Estimates only: a machine-learned model predicted what each named method would give, and no value below is a calculation or measurement. Some random noise has been added.

Modelling one Ta atom in an interstitial position directly beside Co at an interstitial site in bulk hexagonal BN with ML-predicted HSE06, one finds that the defect-pair binding energy (all species neutral, positive for attraction) is about 2.34 eV.
Evaluating the pair binding strength (energy by which the neutral pair lies below its separate neutral constituents) for Ta occupying one Si site and an interstitial Hf atom side by side in SiGe, ordered as zinc blende (the real alloy is random) with ML-predicted HSE06 gives 1.9 eV.
The short answer is that the ML-predicted r2SCAN best-site segregation energy (interface minus semiconductor interior) for an extra Na atom between lattice sites at the boundary between Ge(001) and a film of VSi2 (remark: an idealized interface) is -1.67 eV.
With exchange and correlation described by ML-predicted HSE06, the binding energy (neutral pair relative to its separate neutral parts, positive if bound) for substitutional Br on the O site immediately neighbouring an empty Hf lattice site in monoclinic HfO2 is 7.0 eV.
[ML-predicted r2SCAN+rVV10] The relaxed work of separation (impurity left on the energetically preferred surface) for La2O3(0001) (A-type sesquioxide structure) coated with Cr(110), with 4.7 atoms/nm² of S at the boundary (remark: this method failed a lab check: a work of adhesion's change between two substrates) is about 0.91 J/m2.
According to ML-predicted HSE06, the neutral complex binding energy for Hf substituting for Zn as a nearest neighbour of As on the S sublattice in zinc-blende ZnS equals 3.5 eV.
Our ML-predicted HSE06 estimate of the neutral-interstitial binding energy for one W atom in an interstitial position trapped by a vacant site bordered by four In in substitutional positions in silicon is 1.2 eV.
Turning to the NiAl(110)/MgF2(110) (rutile structure) boundary decorated with 6.3e14 N atoms per square centimetre (remark: this method failed a lab check: a work of adhesion's change between two substrates), the ML-predicted r2SCAN+rVV10 relaxed work of adhesion amounts to 0.9 J/m².
